Properties predicted by machine learning for known or invented materials

Within ML-r²SCAN+U, orthorhombic KVO(As2O7) [No. 19] is found to have a hole effective mass m_h* of 9.0 m_e.
crystalline Ti3Ir on amorphous Al2O3 was studied in ML-r2SCAN (remark: a learned potential made the glass), where its work of separation W_sep without relaxation equals 4.01 J/m^2.
A substitutional Si impurity at the vanadium site in tetragonal YVO4 [No. 88] (in the growth environment that most promotes this defect) was studied in ML-r²SCAN with HSE06 band edges (remark: further charges may be stable), where its formation energy with the Fermi level at midgap equals 0.44 eV.
RaB4S7 [Pmn21] was studied in ML-r2SCAN, where its m_e* equals 0.67 m_e.
orthorhombic Ir3ZnB2 [No. 51] was studied in ML-PBEsol, where its bulk modulus B_0 equals 282 GPa.
Within ML-r²SCAN+rVV10, zircon-structured YVO4(100) covered by Pt3Sn(111) (remark: this method failed a lab check) is found to have an ideal work of separation of 0.69 J/m^2.
ZnIn4Al2SiP8 [P2] was studied in ML-r²SCAN+rVV10, where its predicted E_gap equals 1.75 eV.
Within ML-r²SCAN and r²SCAN+rVV10, rhombohedral AuAlSeS [No. 160] is found to have a high-frequency dielectric constant of 6.94.
Within ML-r2SCAN, cubic Y8CP6 [No. 225] is found to have a shear modulus μ of 59 GPa.
Within ML-r2SCAN, the (170) surface of CaPdIn2 [Cmcm] is found to have a work function φ of 3.39 eV.
the (301) tetragonal BAs surface [No. 136] was studied in ML-r2SCAN, where its surface energy γ equals 1.11 J/m^2.
Within ML-r²SCAN+D3, Te85Sc9Si6 glass (remark: a learned potential made the glass) is found to have an energy of formation (E_form) of -0.03 eV/atom.
tetragonal Ba2Sr2Pt [No. 123] was studied in ML-r2SCAN, where its ΔH_f equals -0.43 eV/atom.
Within ML-DD-RSH-CAM, Mo on V's site in Mg2V2O7 [P-1] (remark: further charges may be stable) is found to have a (0/+) CTL above the VBM of 3.43 eV.
monoclinic BaYCd2Ge2 [No. 5] was studied in ML-r2SCAN, where its predicted E_gap equals 0.00 eV.
Within ML-r2SCAN, hexagonal NiMg2 [No. 194] is found to have an intraband plasma frequency of 4.70 eV.
Within ML-r²SCAN with HSE06's shift, amorphous Ge26Ag14P27Se33 (remark: a learned potential made the glass; this method failed a lab check) is found to have a predicted Tauc gap of 0.75 eV.
KAlO2 [Fd-3m] was studied in ML-HSE06, where its predicted E_gap equals 5.11 eV.
the junction between GaAs and GaP0.6875As0.3125, strained to ZnSe0.9375Te0.0625 (110) was studied in ML-HSE06 + SOC (remark: this method failed a lab check), where its CBO (GaAs0.3125P0.6875 relative to GaAs) equals 0.19 eV.
Within ML-r²SCAN with HSE06's shift, amorphous Si53La30Zr17 oxide (remark: a learned potential made the glass; this method failed a lab check) is found to have a predicted Tauc gap of 5.91 eV.
R-3m Sr3V2O8(01-12) on P63mc CdS(10-10) was studied in ML-r²SCAN+rVV10 (remark: this method failed a lab check), where its ideal work of separation equals 0.74 J/m^2.
La0.69Zr0.31O0.52N0.75 glass was studied in ML-r²SCAN+rVV10 (remark: a learned potential made the glass), where its elastic modulus (E) equals 81 GPa.
Within ML-r2SCAN, triclinic Ge7Te25 [No. 1] is found to have a hole effective mass m_h* of 0.85 m_e.
Within ML-r2SCAN, the (102) tetragonal Ag2Au3F7 surface [No. 123] is found to have a surface energy γ of 0.22 J/m^2.
hexagonal Rb4SiGe3Sb4O20 [No. 186] was studied in ML-r2SCAN, where its clamped-ion permittivity ε_∞ computed with the r2SCAN functional equals 3.23.
Within ML-r2SCAN, the YIr/InP(110) metal-semiconductor junction is found to have an interfacial energy of -0.49 J/m^2.
Within ML-r2SCAN, the (010) orthorhombic Rh2NiSb surface [No. 59] is found to have a meta-GGA (r2SCAN) adsorption energy for *Cl of -1.14 eV.
The (101) surface of AgFe2InSe4 [I-42m] was studied in ML-r²SCAN+rVV10, where its surface energy γ equals 0.56 J/m^2.
Within ML-r²SCAN+rVV10 with HSE06 band edges, the P6_3/mmc Lu(10-11)/P4_12_12 MgAs4(101) contact (remark: this method failed a lab check) is found to have an E_c − E_F at the interface of 0.51 eV.
Within ML-r²SCAN+rVV10 with HSE06 band edges, the Cc Cu2SiSe3(010)/P-3m1 CaO2H2(0001) interface is found to have a VBO (Cu2SiSe3 relative to CaO2H2) of 1.11 eV.
Within ML-r²SCAN+rVV10 with HSE06 band edges, Pna21 BiInO3(100) on P42/mnm SnO2(110) is found to have a VBO (BiInO3 relative to SnO2) of 1.04 eV.
Vacancy-mediated Mg self-diffusion in cubic Mg3Ca2 [No. 213] (path: the easiest) was studied in ML-r²SCAN on a learned potential's paths, where its E_m equals 0.44 eV.